orthorhombic V₂Ba₄O₉ [Ibam, no. 72] by ML-r2SCAN+U -> predicted smallest direct band-gap energy Eg,dir 3.20 eV
orthorhombic HgSr₂SbP [Cmc2₁, no. 36] by ML-HSE -> predicted smallest direct band-gap energy Eg,dir 0.55 eV
monoclinic PuCe₂Rb₃S₆ [C2/m, no. 12] by ML-HSE -> predicted smallest direct band-gap energy Eg,dir 2.74 eV
rhombohedral Tb₂CdTe₂S₂ [R3̄m, no. 166] by ML-HSE (remark: 4f levels left out) -> predicted smallest direct band-gap energy Eg,dir 2.48 eV
RuO(NO3)2 [P-3] by ML-r2SCAN+rVV10 -> predicted smallest direct band-gap energy Eg,dir 0.68 eV
tetragonal Hg₂Ba₉Te₉ [I4/mmm, no. 139] by ML-HSE -> predicted smallest direct band-gap energy Eg,dir 1.76 eV
orthorhombic SnAlAgLiKS₅ [P222₁, no. 17] by ML-HSE -> predicted smallest direct band-gap energy Eg,dir 2.62 eV
monoclinic Ce₂PbRb₂S₆ [C2/m, no. 12] by ML-HSE -> predicted smallest direct band-gap energy Eg,dir 1.99 eV
orthorhombic SnMnK₂Te₄ [Pmn2₁, no. 31] by ML-HSE -> predicted smallest direct band-gap energy Eg,dir 1.65 eV
rhombohedral C₁₈H₂₄TlN₁₄Se₆ [R3̄, no. 148] by ML-r2SCAN+rVV10 -> predicted smallest direct band-gap energy Eg,dir 1.55 eV
monoclinic Al₄Ra₉Ba₃S₁₈ [C2, no. 5] by ML-HSE -> predicted smallest direct band-gap energy Eg,dir 3.69 eV
Ca2YbAl2Ru2O11 [Cmcm] by ML-HSE -> predicted smallest direct band-gap energy Eg,dir 1.36 eV
La4TcOSe6 [P63mc] by ML-r²SCAN -> predicted smallest direct band-gap energy Eg,dir 1.38 eV
CaRh2O4 [Pnma] by ML-r²SCAN -> predicted smallest direct band-gap energy Eg,dir 1.34 eV
C10H4Cl8N2Zn [P42nm] by ML-HSE -> predicted smallest direct band-gap energy Eg,dir 4.27 eV
monoclinic ZrY₂GeSe₆ [C2/m, no. 12] by ML-r2SCAN+rVV10 -> predicted smallest direct band-gap energy Eg,dir 1.23 eV
KTlVAuSe4 [P4/nmm] by ML-HSE -> predicted smallest direct band-gap energy Eg,dir 1.80 eV
trigonal TlKI₂ [P3̄m1, no. 164] by ML-r2SCAN+rVV10 -> predicted smallest direct band-gap energy Eg,dir 3.37 eV
orthorhombic BaCuAsO₄Cl [P2₁2₁2₁, no. 19] by ML-r²SCAN -> predicted smallest direct band-gap energy Eg,dir 1.32 eV
Be7Sn7Mo3S28 [P1] by ML-HSE -> predicted smallest direct band-gap energy Eg,dir 1.45 eV
Ca4PtTi2O10 [P-1] by ML-r²SCAN -> predicted smallest direct band-gap energy Eg,dir 1.75 eV
cubic Sn₃Ga₁₀Zn₃P₁₆ [P4̄3n, no. 218] by ML-HSE -> predicted smallest direct band-gap energy Eg,dir 1.99 eV
tetragonal Cu₄BeSi₃O₁₁ [I4̄m2, no. 119] by ML-GGA-PBEsol -> predicted smallest direct band-gap energy Eg,dir 1.25 eV
orthorhombic Cs₇H₁₄Pd₂Rh [Pmmm, no. 47] by ML-r²SCAN -> predicted smallest direct band-gap energy Eg,dir 1.82 eV
monoclinic InBeGeN₃ [Cc, no. 9] by ML-HSE -> predicted smallest direct band-gap energy Eg,dir 3.09 eV
rhombohedral Pt₃MnS₈ [R3̄m, no. 166] by ML-r2SCAN+rVV10 -> predicted smallest direct band-gap energy Eg,dir 0.80 eV
CsBiTe2 [Fd-3m] by ML-r²SCAN -> predicted smallest direct band-gap energy Eg,dir 1.56 eV
InAcS3 [P21/m] by ML-optB86b-vdW -> predicted smallest direct band-gap energy Eg,dir 1.60 eV
AgV2F11 [I4/mcm] by ML-HSE -> predicted smallest direct band-gap energy Eg,dir 2.96 eV
tetragonal InMg₂CuS₄ [I4̄2m, no. 121] by ML-HSE06+D3 -> predicted smallest direct band-gap energy Eg,dir 2.51 eV
C15H14F2OTe [P-1] by ML-r2SCAN+rVV10 -> predicted smallest direct band-gap energy Eg,dir 2.86 eV
SrCaTeSe [R3m] by ML-HSE -> predicted smallest direct band-gap energy Eg,dir 3.28 eV